Estimated by a model fitted to DFT

orthorhombic SiSe2 (110) with a cubic RuS2 (100) overlayer; surrogate r2SCAN+rVV10; work of separation: 0.69 J/m²
cubic HfN (100) with a hexagonal Pm (0001) overlayer; surrogate r2SCAN+rVV10; work of separation: 2.14 J/m²
monoclinic Te2O5 (10-1) with a palmierite-type Ba3P2O8 (0001) overlayer; surrogate r2SCAN+rVV10; work of separation: 0.38 J/m²
P63/mmc Os(0001) on Cmmm Ta5B6(010); surrogate r2SCAN+rVV10; work of separation: 6.57 J/m²